| compound | symmetry | theory | C66 [GPa] |
|---|---|---|---|
| Sr3CrTaO7 | I4mm | ML-r2SCAN+U and HSE06 | 87.3 |
| monoclinic NbMnLaCaO6 | P2_1, no. 4 | ML-r2SCAN+U and HSE06 | 62.7 |
| monoclinic Ga2Ba3Si4 | C2/m, no. 12 | ML-DFT (r2SCAN) | 44.2 |
| tetragonal Ag2TiSi | P4/mmm, no. 123 | ML-DFT (r2SCAN) | 57.5 |
| BaMn3CrFeO7 | P-1 | ML-r2SCAN+U | 56.8 |
| orthorhombic PtIr3Sc2Hf2 | Cmcm, no. 63 | ML-DFT (r2SCAN) | 76.7 |
| monoclinic Pd7Mo2Ni8ThHf | Pm, no. 6 | ML-DFT (r2SCAN) | 75.4 |
| monoclinic Al6Mg7Ac4 | C2/m, no. 12 | ML-DFT (r2SCAN) | 38.3 |
| orthorhombic In4Ni4Y3 | Immm, no. 71 | ML-DFT (r2SCAN) | 51.3 |
| Sc10Zn8BPd | Pm | ML-DFT (r2SCAN) | 60.8 |
| orthorhombic SbWAs | Cmcm, no. 63 | ML-DFT (r2SCAN) | 82.3 |
| Sr4Ca3Zn | P4/mmm | ML-DFT (r2SCAN) | 10.8 |